Predictions of a model fitted to DFT (not first-principles results)

[ML-r²SCAN+rVV10] C5H4 (space group I-42m), temperature: 300: isotropic average of the lattice thermal conductivity tensor at room temperature without isotopic disorder (phonon Boltzmann equation, r2SCAN meta-GGA) = 6.8 W/(m K)
[ML-r²SCAN+rVV10] PtGe2Te2S2 (space group C2/m, no. 12), temperature: 300 K: phonon thermal conductivity of the isotopically pure crystal = 11.0 W/(m K)
[ML-r2SCAN] CaAc2O4 (space group Fd-3m), at 300 K: phonon thermal conductivity of the isotopically pure crystal = 6.9 W/(m K)
[ML-r2SCAN] Eu2GeO3Cl2 (space group I4/m), at 300 K: phonon thermal conductivity of the isotopically pure crystal = 1.16 W/(m K)
[ML-r2SCAN] thoreaulite (Ta2SnO6), temperature: 300: isotropic average of the lattice thermal conductivity tensor at room temperature without isotopic disorder (phonon Boltzmann equation, r2SCAN meta-GGA) = 3.3 W/(m K)
[ML-r²SCAN+rVV10] CsK3CdAsP (space group R3m): isotropic average of the lattice thermal conductivity tensor at room temperature without isotopic disorder (phonon Boltzmann equation, r2SCAN meta-GGA) = 0.82 W/(m K)
[ML-r2SCAN] SnRb4CsP3 (space group P2_1/c, no. 14), temperature: 300 K: phonon thermal conductivity of the isotopically pure crystal = 0.37 W/(m K)
[ML-r2SCAN] AuCuNa4P2 (space group C2/m, no. 12), temperature: 300 K: phonon thermal conductivity of the isotopically pure crystal = 1.74 W/(m K)
[ML-r2SCAN] In2HgS4 (space group Fd-3m, no. 227), temperature: 300 K: phonon thermal conductivity of the isotopically pure crystal = 1.78 W/(m K)
[ML-r2SCAN] MoNb2Mg4O12 (space group R-3, no. 148), temperature: 300: isotropic average of the lattice thermal conductivity tensor at room temperature without isotopic disorder (phonon Boltzmann equation, r2SCAN meta-GGA) = 4.6 W/(m K)
[ML-r²SCAN+rVV10] Mg2CdAs2 (space group P3m1): isotropic average of the lattice thermal conductivity tensor at room temperature without isotopic disorder (phonon Boltzmann equation, r2SCAN meta-GGA) = 1.30 W/(m K)
[ML-r2SCAN] Li2TeO4 (space group R-3), at 300 K: phonon thermal conductivity of the isotopically pure crystal = 4.7 W/(m K)